Surrogate-model predictions

The Mg_Zr-W_Hf pair in HfZrO4 (space group Pc) (an ordered alloy) was studied in ML-predicted HSE06 (remark: shallow levels aren't counted), where its E_C − ε(-3/-5) equals 0.31 eV.
Within surrogate HSE06, a complex of Re at a site normally held by Ga and a single Fe atom replacing Ga at nearest-neighbour separation in hexagonal GaN (remark: shallow levels aren't counted) is found to have a transition level below conduction band (+1/0) of 0.9 eV.
Within ML-estimated HSE06, N in place of one Si atom paired with a Sb_Si substitution in β-Si3N4 (remark: shallow levels aren't counted) is found to have a charge transition level (-3/-4) below the conduction band minimum of 1.26 eV.
A nearest-neighbor pair of Mg in place of one Al atom and substitutional F on the As sublattice in zinc-blende AlAs was studied in ML-predicted HSE06 (remark: shallow levels aren't counted), where its distance of the 0/-1 level below the conduction band equals 0.75 eV.
As occupying one Ga site immediately neighbouring a single Cr interstitial in beta-Ga2O3 (space group C2/m) was studied in estimated HSE06 (remark: shallow levels aren't counted), where its depth of the +1/0 level below the CBM equals 0.54 eV.
Within surrogate HSE06, the nearest-neighbour pair of the Zr_Al substitutional defect and Sc at a site normally held by Al in wurtzite AlN (remark: shallow levels aren't counted) is found to have a depth of the +1/0 level below the CBM of 1.34 eV.
Mo on Ga's site next to Si on P's site in zinc-blende GaP (space group F-43m) was studied in estimated HSE06 (remark: shallow levels aren't counted), where its transition level below conduction band (0/-1) equals 0.58 eV.
The first-neighbour pair formed by the Hf_In substitutional defect and the O_P substitutional defect in zinc-blende InP was studied in ML-HSE06 (remark: shallow levels aren't counted), where its +1/0 transition level relative to the CBM (downward) equals 0.38 eV.
A complex of Be occupying one C site and one Mn atom in an interstitial position at nearest-neighbour separation in diamond was studied in surrogate HSE06 (remark: shallow levels aren't counted), where its ε(+2/+1) measured down from the conduction band edge equals 5.02 eV.
Within surrogate HSE06 hybrid DFT, a vanadium substitutional on Si adjacent to a Pd substitutional on Si in 4H-SiC (remark: shallow levels aren't counted) is found to have an E_CBM - E(1-/0) of 1.8 eV.
Within ML-estimated HSE06, the nearest-neighbour configuration of Cu at an interstitial site and a single Mn atom replacing Sc in bixbyite Sc2O3 (remark: shallow levels aren't counted) is found to have a transition level below conduction band (+3/+2) of 4.61 eV.
Sn at a Hf site beside C substituting for Hf in monoclinic HfO2 was studied in surrogate HSE06 (remark: shallow levels aren't counted), where its ε(0/-2) measured down from the conduction band edge equals 1.64 eV.
Nb on Zr's site next to Te on O's site in m-ZrO2 was studied in ML-estimated HSE06 (remark: shallow levels aren't counted), where its E_C − ε(+1/0) equals 1.49 eV.
Within surrogate HSE06, substitutional La on the Zn sublattice beside C at a Te site in zinc-blende ZnTe (remark: shallow levels aren't counted) is found to have a CBM-referenced depth of ε(+1/-1) of 2.13 eV.
Within ML-predicted HSE06, a Cr_i interstitial beside Li substituting for Ti in rutile (TiO2) (remark: shallow levels aren't counted) is found to have a transition level below conduction band (-1/-2) of 0.84 eV.
Within ML-predicted HSE06, the Y_Hf-Zr_Si pair in hafnon, HfSiO4 (remark: shallow levels aren't counted) is found to have a transition level below conduction band (0/-1) of 6.65 eV.
Within estimated HSE06, a nearest-neighbor pair of substitutional Sr on the Ga sublattice and Mg replacing a Ga atom in zinc-blende GaAs (space group F-43m) (remark: shallow levels aren't counted) is found to have a CBM-referenced depth of ε(0/-1) of 1.07 eV.
K in place of one Si atom next to P on the Si site in α-quartz SiO2 was studied in estimated HSE06 (remark: shallow levels aren't counted), where its CBM-referenced depth of ε(+1/0) equals 6.54 eV.
A single Cr interstitial with the N_Si substitutional defect as its nearest neighbour in diamond cubic Si was studied in ML-HSE06 (remark: shallow levels aren't counted), where its transition level below conduction band (+1/0) equals 0.91 eV.
The P_Mo-W_Mo pair in 2H-MoS2 was studied in ML-predicted HSE06 (remark: shallow levels aren't counted), where its E_C − ε(0/-1) equals 1.16 eV.
B in place of one Cu atom paired with Sn at a Cu site in cuprite (Cu2O) was studied in estimated HSE06 (remark: shallow levels aren't counted), where its +3/+2 level below the conduction band minimum equals 1.96 eV.
Within ML-predicted HSE06, the Fe_Mg-C_i pair in periclase (MgO) (remark: shallow levels aren't counted) is found to have an energy of the +1/0 transition below the conduction band bottom of 3.23 eV.
As occupying one N site immediately neighbouring P on the N sublattice in bulk hexagonal BN was studied in estimated HSE06 (remark: shallow levels aren't counted), where its energy of the 0/-2 transition below the conduction band bottom equals 0.52 eV.
A complex of C at an O site and a Cu atom at an interstitial site in alpha-Al2O3 (space group R-3c) was studied in surrogate HSE06 (remark: shallow levels aren't counted), where its E_C − ε(+7/+6) equals 7.76 eV.